Estimates, from a fitted model

# ML-estimated band gap [electron-volts]; ML-estimated polycrystalline shear modulus [GPa]; ML-estimated Youngs modulus [GPa]
Cu$_{2}$Bi$_{2}$O$_{5}$ | 1.6, 33.8, 88
Ca0.95Sr0.05O | 6.7, 77, 182
BaTi$_{4}$Ni$_{3}$O$_{12}$ | 2.3, 85, 216
CaZrO$_{1.23}$S$_{1.77}$ | 2.9, 46.9, 117
Tl$_{2}$CuSe$_{2}$O$_{8}$ | 2.7, 15.9, 41.9
Pr$_{0.94}$Ho$_{0.06}$Sc$_{3}$B$_{4}$O$_{12}$ | 6.0, 56, 150
Mg$_{0.4}$Sr$_{0.6}$MoS$_{4}$ | 2.1, 15.2, 39.0
Sb$_{0.05}$P$_{0.95}$PbS$_{3}$ | 2.5, 15.1, 37.4